Q: What does ML-RPBE give for the monoclinic NiRhGe2 (001) surface (space group P21/m, no. 11)?
A: The E_ads(O) from RPBE is 0.89 eV.

Task: estimate the ML-HSE06 result for tetragonal Mg2CdZn2S5 (space group I-4m2, no. 119).
Answer: high-frequency dielectric constant 4.54